Machine-learning estimates, not calculations

formula; method; remark; separation work [J m⁻²]
Fm-3m Pd(100) on P63/mcm Sc5Si3(10-10); ML-estimated r2SCAN+rVV10; -; 4.62
MgSe2(110) (Pa-3) covered by Ta3B2(110) (P4/mbm); ML-estimated r2SCAN+rVV10; this method failed a lab check: work of separation; 3.42
I4/mmm In(110) on Pnma CoB(001); ML-estimated r2SCAN+rVV10; -; 2.64
Nb3Au(111) (Pm-3n) covered by NdGa2(0001) (P6/mmm); ML-estimated r2SCAN+rVV10; -; 3.48